At the ML-DFT (r2SCAN) level, ReTcI2F12 (R-3m) shows a shear modulus G of 6.1 GPa.